Estimates, from a fitted model

# ML-estimated direct bandgap [eV]; ML-estimated bulk modulus K [GPa]; ML-estimated melting point [K]; ML-estimated hardness [GPa]; ML-estimated Young's modulus [GPa]
DyCo3Sn9P10 | 0.73 80 1137 4.3 123
Cs3SmBr6 (Fm-3m, No. 225) | 5.4 13 1063 0.44 15.4
Cu4GeP3N9 | 2.9 180 1328 13 221
HfNF | 3.9 180 2222 12 238
Ga1.34Fe0.66O3 | 3.3 200 1740 11 227
ZnFe1.88Al0.12O4 | 2.4 180 1706 9 180
Na3PO1.6S2.4 | 4.7 29 956 1.4 37.5
SnTl6Te10 (P3221, No. 154) | 0.71 21 650 0.71 24.8
CsHf3N3Cl4 | 4.0 40 1485 4.2 62
MnCu2SiSe4 | 2.3 71 1137 2.7 62
MgAl2As2O7 | 5.6 66 1290 5.7 88
Cu1.38Ag0.4Se | 0.73 72 1094 0.72 49.1
Na9FeMo6O24 (C2/c) | 3.2 48 1082 2.8 55
Al3ScAs4 | 2.1 66 1642 4.9 70
Zr2Co2P2Se3S6 | 1.2 36 1151 3.0 54
Cd0.82V0.18WS4 | 1.7 30 1133 2.3 36.2
SmOBiS2 | 1.2 71 1480 2.2 85
HoSeCl | 3.6 33 1566 2.0 47.9
AgWS2 | 1.3 90 1428 2.4 88
CsTaSnS4 | 1.7 28 1109 1.5 39.4
CaTmNaSe3 | 3.6 44 1627 1.7 67
LuMg6AsP4 | 2.2 61 1771 4.8 105
Ca2Si5N8 | 5.0 170 1965 18 251
Sn0.9Ga0.1S | 1.4 34 948 1.1 45.0